{"compound": "MnBi2HfO6", "space_group": "R3", "method": "ML-r²SCAN+U", "energy separation to the next valence band of the same spin [eV]": 0.043}
{"compound": "Ti2NbGa5", "space_group": "P4/mmm", "method": "ML-r2SCAN meta-GGA", "cohesive energy per atom [eV atom⁻¹]": 4.17}
{"compound": "VSeS", "space_group": "R3m", "method": "ML-r²SCAN+rVV10", "F_vib including zero-point energy at 200 K [meV atom⁻¹]": 27.0}
{"compound": "TbTc2O8", "space_group": "P-3m1", "method": "ML-r²SCAN+rVV10", "imaginary part of the dielectric function at 633 nm": 0.1}